# Machine-learning estimates (not calculations)

Within ML-r²SCAN, AlGaSb₂(110) covered by Ta₅B₆ is found to have an interface energy of 1.50 J/m².
Sr2Sc2O5 (Pmma) was studied in ML-r²SCANh (remark: without LO-TO splitting), where its highest zone-center phonon equals 733 cm-1.
Within ML-r²SCAN+rVV10, chromium dissolved at low concentration in C (carbon) (P6₃/mmc) is found to have a heat of solution from its element of 5.00 eV.
La₂Sn₃N₆ (C2/m) was studied in ML-r²SCAN, where its formation energy equals -0.49 eV/atom.
Within ML-RPBE, the (110) surface of Sc5Pt2As (I4/mcm) is found to have an adsorption energy of C by RPBE of 1.55 eV.
Within ML-r²SCAN, Dion–Jacobson RbNdTa₂O₇ (P4/mmm) is found to have a static dielectric constant of 39.0.
Within ML-r²SCAN, a stack with Th oxide between amorphous SiO₂ and amorphous HfO₂ at a coverage of 3.6×10¹⁴ cations/cm² (remark: a learned potential made the glass; this method failed a lab check; the HfO2 is largely crystalline) is found to have a threshold shift of -0.413 V.
Within ML-r²SCAN+rVV10, Sr₂ZrSi₂O₈ (R3̄m) (remark: without LO-TO splitting) is found to have a highest zone-center phonon of 1034 cm-1.